Se18H10Ca2ZnO14 (space group P-1) was studied in ML-r2SCAN+rVV10 and HSE06, where its ionic dielectric constant ε_ion equals 3.55.
NaAlSeO4C (space group C2/c) was studied in ML-DFT-r2SCAN, where its ionic dielectric constant ε_ion equals 4.19.
K2PbCl6 (potassium hexachloroplumbate(IV)) (space group P21/c) was studied in ML-r2SCAN and r2SCAN+rVV10, where its ionic dielectric constant ε_ion equals 3.39.
GaAuSiO5 (space group P21/m) was studied in ML-DFT-r2SCAN, where its ionic dielectric constant ε_ion equals 3.69.